Q: What does ML-r2SCAN give for Ni<sub>3</sub>Hf/HfO<sub>2</sub>, with 7 interfacial O atoms per nm² (remark: a learned potential made the glass)?
A: The unrelaxed work of separation is 3.63 J/m^2.

Task: estimate the ML-r2SCAN result for Al<sub>15</sub>Ca<sub>2</sub>Sr<sub>2</sub> [R-3m].
Answer: bulk modulus B 61 GPa

Q: What does ML-r2SCAN+rVV10 give for a film of I4/mmm Y<sub>2</sub>BiO<sub>2</sub>(001) on Fm-3m Cu(100) (remark: this method failed a lab check)?
A: The work of separation per unit area is 2.56 J/m^2.

Task: estimate the ML-HSE06 result for Cu<sub>3</sub>VF<sub>11</sub> [P1].
Answer: optical permittivity ε<sub>opt</sub> 2.62

Task: estimate the ML-r2SCAN result for the (10-3) surface of Mo<sub>2</sub>SrO<sub>6</sub> [P2<sub>1</sub>/m].
Answer: workfunction 4.03 eV

Task: estimate the ML-r2SCAN result for the (411) surface of Nb2CuAs [P21/m].
Answer: surface energy σ 1.84 J/m^2

Q: What does ML-r2SCAN give for La<sub>0.78</sub>Al<sub>0.11</sub>Si<sub>0.11</sub>O<sub>x</sub> glass (remark: a learned potential made the glass)?
A: The predicted band gap E<sub>g</sub> including band-tail states is 4.01 eV.

Q: What does ML-r2SCAN+rVV10 give for CuCl (2L) (remark: this method failed a lab check)?
A: The separation energy per unit area is 0.292 J/m^2.

Task: estimate the ML-r2SCAN result for Al3Ni on amorphous Al2O3 (remark: a learned potential made the glass; this method failed a lab check).
Answer: effective work function (EWF) 3.65 eV

Q: What does ML-r2SCAN+rVV10 give for a film of P6<sub>3</sub>/m Ca<sub>5</sub>P<sub>3</sub>O<sub>12</sub>F(11-20) on P4/nmm LiOH(001) (remark: this method failed a lab check)?
A: The work of separation per unit area is 0.58 J/m^2.

Q: What does ML-r2SCAN+rVV10 give for amorphous Zr34Si26Hf23La17 oxide (remark: a learned potential made the glass)?
A: The energy of formation is -3.52 eV per atom.

Task: estimate the ML-r2SCANh result for CrGa26As27 [F-43m].
Answer: formation energy from the elements -0.46 eV per atom